Surrogate-model predictions

We ran ML-predicted hybrid DFT (HSE06) on a Hf-site vacancy adjacent to a K-on-Zr substitution in HfZrO₄ [Pc] (modeled as an ordered alloy) and found that its binding energy E_b ((K_Zr–V_Hf)′ formed from K_Zr′ + V_Hf×, positive if bound) is 2.25 eV.
When B on Hf's site next to Fe on Hf's site in monoclinic HfO2 [P21/c] is calculated with surrogate hybrid DFT (HSE06), the binding energy E_b (neutral pair from neutral constituents, positive if bound) is 0.7 eV.
We ran ML-estimated hybrid DFT (HSE06) on an interstitial O atom adjacent to a Zn-site vacancy in zinc-blende ZnTe (remark: shallow levels aren't counted) and found that its charge-state transition level (0/-) referenced to the VBM is 0.45 eV.
We ran surrogate hybrid DFT (HSE06) on In on Be's site next to a vacancy of Be in wurtzite BeO [P63mc] and found that its binding energy E_b (neutral pair from neutral constituents, positive if bound) is 7.31 eV.
We ran ML-predicted DFT (r2SCAN) on Sb hopping between interstitial positions in zircon-type HfSiO₄ [I4₁/amd] (5+ charge state) and found that its migration barrier is 2.07 eV.
We ran estimated hybrid DFT (HSE06) on a Si-on-W substitution adjacent to a Cl-on-S substitution in tungstenite (WS₂) [P6₃/mmc] and found that its binding energy E_b (Fermi energy at mid-gap, positive if bound) is 1.58 eV.
We ran ML-estimated hybrid DFT (HSE06) on a vacancy of Ge next to interstitial Ni in diamond-cubic Ge [Fd-3m] and found that its binding energy E_b ((V_Ge–Niᵢ)× formed from V_Ge× + Niᵢ×, positive if bound) is 1.31 eV.
When a F-site vacancy adjacent to a Te-on-F substitution in fluorite CaF₂ is calculated with ML-hybrid DFT (HSE06), the binding energy E_b (neutral pair from neutral constituents, positive if bound) is 5.19 eV.
We ran surrogate hybrid DFT (HSE06) on a Zn self-interstitial adjacent to an interstitial Ni atom in zincite (ZnO) and found that its binding energy E_b (Fermi energy at mid-gap, positive if bound) is -0.73 eV.
When a Sc-on-Si substitution adjacent to a Na-on-Si substitution in Si₂N₂O [Cmc2₁] is calculated with ML-predicted hybrid DFT (HSE06), the binding energy E_b (Fermi energy at the conduction band edge, positive if bound) is -1.57 eV.
We ran ML-estimated hybrid DFT (HSE06) on a Lu-on-In substitution adjacent to an Ag-on-In substitution in zinc-blende InP [F4̄3m] and found that its binding energy E_b (Fermi energy at the conduction band edge, positive if bound) is 0.01 eV.
We ran surrogate hybrid DFT (HSE06) on interstitial H next to interstitial vanadium (V, which isn't a vacancy) in diamond cubic Si [Fd-3m] and found that its binding energy E_b ((Hᵢ–vanadiumᵢ)× formed from Hᵢ′ + vanadiumᵢ•, positive if bound) is 1.86 eV.
When an interstitial Cl atom adjacent to a Cu-on-B substitution in c-BN is calculated with ML-estimated hybrid DFT (HSE06) (remark: shallow levels aren't counted), the charge-state transition level (+/0) referenced to the VBM is 0.53 eV.
We ran ML-hybrid DFT (HSE06) on a P-on-O substitution adjacent to a P-on-Al substitution in rhombohedral perovskite LaAlO₃ and found that its binding energy E_b ((P_Al–P_O)••••••• formed from P_Al•• + P_O•••••, positive if bound) is -0.87 eV.
When an interstitial Li atom adjacent to an O-on-Al antisite defect in α-Al₂O₃ is calculated with ML-estimated hybrid DFT (HSE06), the binding energy E_b ((O_Al–Liᵢ)′ formed from O_Al′′ + Liᵢ•, positive if bound) is 2.39 eV.
When Mn hopping between interstitial positions in tetragonal ZrO₂ [P4₂/nmc] (4+ charge state) is calculated with surrogate DFT (r2SCAN), the migration barrier is 2.38 eV.
We ran ML-estimated hybrid DFT (HSE06) on Mn migration by the interstitial mechanism in LiTaO3 [R3c] (rhombohedral, charge +1) and found that its migration barrier is 1.32 eV.
We ran ML-DFT (r2SCAN) on F migration by the interstitial mechanism in Y2O3 [Ia-3] (bixbyite, charge +1) and found that its migration barrier is 1.92 eV.
We ran ML-predicted hybrid DFT (HSE06) on an interstitial C atom adjacent to a Si-on-Ge substitution in α-quartz GeO₂ [P3₁21] and found that its binding energy E_b (Fermi energy at mid-gap, positive if bound) is 0.38 eV.
When an interstitial Fe atom adjacent to a Ga-on-Si substitution in 4H-SiC is calculated with ML-predicted hybrid DFT (HSE06), the binding energy E_b ((Ga_Si–Feᵢ)× formed from Ga_Si′ + Feᵢ•, positive if bound) is 0.74 eV.
We ran ML-hybrid DFT (HSE06) on a W-on-Al substitution adjacent to a Sb-on-Al substitution in wurtzite AlN [P6₃mc] (remark: shallow levels aren't counted) and found that its charge-state transition level (-/2-) under the CBM is 0.25 eV.
When a P-on-Si substitution adjacent to a Nb-on-Ge substitution in zinc-blende SiGe [F4̄3m] (modeled as an ordered alloy) is calculated with estimated hybrid DFT (HSE06) (remark: shallow levels aren't counted), the charge-state transition level (2+/+) referenced to the VBM is 0.23 eV.
We ran estimated hybrid DFT (HSE06) on a Re-on-W substitution adjacent to an I-on-Se substitution in 2H-WSe₂ and found that its binding energy E_b (Fermi energy at the conduction band edge, positive if bound) is 0.53 eV.
We ran ML-estimated hybrid DFT (HSE06) on Ag on Si's site next to interstitial K in α-quartz SiO2 [P3221] and found that its binding energy E_b (neutral pair from neutral constituents, positive if bound) is 7.9 eV.